ML-r2SCAN gives hexagonal Zr4V9Mn13 [P-6m2] a ΔEf of -0.10 eV per atom. ML-r²SCANh gives rhombohedral ScCuBSbO6 [R3] a ΔEf of -2.17 eV per atom. ML-r2SCAN predicts that Ti13Te14 [Pm] has a ΔEf of -0.80 eV per atom. ML-r2SCAN gives monoclinic C9H5N3 [P21/c] a ΔEf of 0.15 eV per atom. ML-r2SCAN gives rhombohedral Na3CuV4O12 [R3] a ΔEf of -2.32 eV per atom. ML-r2SCAN predicts that rhombohedral La3O3(OH)Se [R-3m] has a ΔEf of -3.09 eV per atom. ML-r2SCAN predicts that K4Li4Y2Ti2O11 [Cmc21] has a ΔEf of -2.74 eV per atom. ML-r2SCAN predicts that tetragonal Na3ScSi8 [P-4m2] has a ΔEf of -0.07 eV per atom. ML-r2SCAN predicts that Y2TiN2 [Cm] has a ΔEf of -1.55 eV per atom. ML-r²SCAN+rVV10 gives trigonal C6H6N4 [P-3] a ΔEf of 0.00 eV per atom. ML-r2SCAN predicts that monoclinic Na3YErSbS6 [P2/m] has a ΔEf of -1.68 eV per atom. ML-r²SCAN+rVV10 gives monoclinic HgNi2Te3 [P21/m] a ΔEf of -0.14 eV per atom.